Rough figures, taken from calculations and perturbed at random

approximate DFT-HSE06 run on hafnium zirconium oxide HfZrO4 [Pc], Sr incorporated on the Hf sublattice complexed with La incorporated on the Zr sublattice, alloy in an ordered configuration (remark: the host may rearrange around La_Zr–Sr_Hf(+2); the host may rearrange around Sr_Hf(+2)) finished: pair binding energy for (La_Zr–Sr_Hf) (q = +2) formed from La_Zr (q = 0) + Sr_Hf (q = +2) (isolated defects minus complex) = 0.29 eV
approximate DFT-HSE06 run on h-BN [P6_3/mmc], H in an interstitial position complexed with C incorporated on the B sublattice finished: pair binding energy for (C_B–H_i) (q = 0) formed from C_B (q = +1) + H_i (q = -1) (isolated defects minus complex) = 2.65 eV
approximate DFT-HSE06 run on ZrSiO4 [I4_1/amd], Ni hopping between interstitial positions, zircon-type, net charge 0 finished: migration energy barrier along the [0 0 1] direction = 0.09 eV
approximate DFT-HSE06 run on baddeleyite-type HfO2, F in an interstitial position complexed with Sr incorporated on the Hf sublattice (remark: Sr_Hf–F_i(0) can rearrange into a lower defect; the host may rearrange around Sr_Hf–F_i(0); Sr_Hf–F_i can rearrange into a lower defect; the host may rearrange around Sr_Hf(0); the host may rearrange around F_i(0); F_i can rearrange into a lower defect) finished: pair binding energy for neutral pair from neutral constituents (isolated defects minus complex) = 2.03 eV
approximate DFT-HSE06 run on sapphire (Al2O3), F incorporated on the O sublattice complexed with C incorporated on the O sublattice finished: (+/0) thermodynamic transition level above the valence band edge = 3.08 eV
approximate DFT-HSE06 run on 4H-SiC, P incorporated on the Si sublattice complexed with Ge incorporated on the Si sublattice finished: pair binding energy for Fermi level at the valence band maximum (isolated defects minus complex) = 0.13 eV
approximate DFT-HSE06 run on diamond cubic Si [Fd-3m], Sb on Si's site next to interstitial C finished: pair binding energy for (Sb_Si–C_i) (q = 0) formed from Sb_Si (q = +1) + C_i (q = -1) (isolated defects minus complex) = 0.71 eV
approximate DFT-HSE06 run on α-quartz GeO2, oxygen divacancy finished: (0/−) thermodynamic transition level below the conduction band edge = -0.38 eV
approximate DFT-HSE06 run on indium gallium zinc oxide InGaZnO4 [P2/m], Sn incorporated on the In sublattice complexed with N incorporated on the O sublattice, alloy in an ordered configuration (remark: N_O–Sn_In(+5) may not be converged) finished: (5+/+) thermodynamic transition level below the conduction band edge = 2.07 eV
approximate DFT-HSE06 run on bixbyite In2O3 [Ia-3], In vacancy complexed with Si incorporated on the In sublattice (remark: the host may rearrange around Si_In–v_In(+3); the host may rearrange around Si_In–v_In(+2)) finished: (3+/2+) thermodynamic transition level below the conduction band edge = 2.54 eV
approximate DFT-r2SCAN run on gallium nitride GaN [P6_3mc], W hopping between interstitial positions, wurtzite, triply positive, unpaired electrons: 1 finished: E_m in the (0 0 1) plane = 1.27 eV
approximate DFT-HSE06 run on C [Fd-3m], substitutional O complexed with substitutional Mg finished: (+/0) thermodynamic transition level above the valence band edge = 1.43 eV
approximate DFT-HSE06 run on quartz (SiO2) [P3_221], Sn incorporated on the Si sublattice complexed with C incorporated on the O sublattice (remark: C_O–Sn_Si(+3) may not be converged) finished: pair binding energy for (C_O–Sn_Si) (q = +3) formed from C_O (q = +2) + Sn_Si (q = 0) + h⁺ (isolated defects minus complex) = 2.77 eV
approximate DFT-r2SCAN run on aluminum arsenide AlAs [F-43m], S hopping between interstitial positions, zinc-blende, doubly negative finished: migration barrier in all three dimensions = 1.99 eV
approximate DFT-HSE06 run on bixbyite Y2O3, Hf incorporated on the Y sublattice complexed with F incorporated on the O sublattice finished: pair binding energy for (F_O–Hf_Y) (q = 0) formed from F_O (q = -1) + Hf_Y (q = +1) (isolated defects minus complex) = 0.03 eV
approximate DFT-HSE06 run on wurtzite AlN, N vacancy complexed with C incorporated on the N sublattice finished: pair binding energy for neutral pair from neutral constituents (isolated defects minus complex) = 3.28 eV
approximate DFT-HSE06 run on monoclinic Ga2O3, Zn incorporated on the Ga sublattice complexed with Hf incorporated on the Ga sublattice finished: (+/0) thermodynamic transition level above the valence band edge = 0.33 eV
approximate DFT-HSE06 run on α-Ge, substitutional B complexed with substitutional Al finished: pair binding energy for Fermi level in the middle of the gap (isolated defects minus complex) = -0.21 eV
approximate DFT-HSE06 run on zinc-blende GaAs [F-43m], As vacancy complexed with Te incorporated on the As sublattice (remark: the host may rearrange around Te_As–v_As(0); Te_As–v_As can rearrange into a lower defect) finished: (2+/0) thermodynamic transition level above the valence band edge = 0.69 eV
approximate DFT-HSE06 run on ZB InP, Cd incorporated on the In sublattice complexed with Cd incorporated on the In sublattice finished: pair binding energy for Fermi level in the middle of the gap (isolated defects minus complex) = -0.14 eV
approximate DFT-HSE06 run on m-ZrO2, O self-interstitial complexed with Nb incorporated on the Zr sublattice finished: pair binding energy for (Nb_Zr–O_i) (q = +2) formed from Nb_Zr (q = +1) + O_i (q = +1) (isolated defects minus complex) = -0.2 eV
approximate DFT-HSE06 run on cubic Sc2O3 [Ia-3], Zr on Sc's site next to a vacancy of Sc (remark: the host may rearrange around Zr_Sc–v_Sc(+1)) finished: pair binding energy for (Zr_Sc–V_Sc) (q = +1) formed from Zr_Sc (q = +1) + V_Sc (q = 0) (isolated defects minus complex) = 0.24 eV